Neural-network predictions for known or invented materials (not simulated directly).

[ML-r²SCAN+rVV10] Cs2PuF6 (space group Fm-3m), (331) surface, from the bulk band edges: EA = 4.06 eV